## trigonal Cu2B3N3H2 (space group P321)
ML-r2SCAN+rVV10 results
V/N: 9.18 A^3/atom

## monoclinic HfGeRu4O14 (space group C2/c)
ML-r2SCAN results
width of the largest phonon bandgap: 17 cm^-1

## tetragonal YPO4 (space group I41/amd)
ML-r2SCAN results
upper limit of the phonon spectrum: 1170 cm^-1

## B18H18N2 (space group P-1)
ML-r2SCAN+rVV10 results
second-order elastic constant C66: 7.6 GPa

## monoclinic MgSiO3 (space group C2/c), substitutional nitrogen on the oxygen site (N(O))
ML-r2SCAN with HSE06 band edges results
remark: further charges may be stable
(1-/0) charge transition level below the CBM: 4.05 eV

## orthorhombic Sr2GeCl6 (space group Pnma)
ML-r2SCAN+rVV10 results
minimum phonon thermal conductivity: 0.514 W/(m·K)

## triclinic Gd2Te4SeO14 (space group P-1)
ML-r2SCAN results
VB1–VB2 splitting in the spin channel of the VBM: 0.024 eV

## monoclinic Li4AlIrO6 (space group C2)
ML-r2SCAN results
spin polarisation of the current: -100 %

## monoclinic CuP2O7 (space group P21/m)
ML-r2SCAN+U results
Fermi velocity vF (rms): 1.21 ×10⁵ m/s

## tetragonal SrSc2Te4 (space group I-42d)
ML-HSE06 results
below-bandgap Fresnel reflectance: 0.262

## orthorhombic CuScCdTe3 (space group Cmcm)
ML-r2SCAN+rVV10 results
energy spacing of the two uppermost valence bands: 0.020 eV

## CsCeZn2H8 (space group R-3m)
ML-r2SCAN shifted to the HSE06 gap results
RI at 589 nm (along c): 1.82

## tetragonal CaPd2PtP (space group I4/mmm)
ML-r2SCAN results
reflectance at a wavelength of 450 nm: 48.4 %

## monoclinic Mg2TiV8SbPd9 (space group Pm)
ML-r2SCAN results
remark: probably metallic, and in good metals electrons carry most of the heat
minimum phonon thermal conductivity: 0.91 W/(m·K)

## La2Mg3Al4Ag (space group P-6m2)
ML-r2SCAN results
Im ε_inter at ħω = 3 eV: 13.3

## GdNbO4 (space group C2/c)
ML-r2SCAN+U shifted to the HSE06 gap results
α at 589 nm (direct transitions only): 0.0 per μm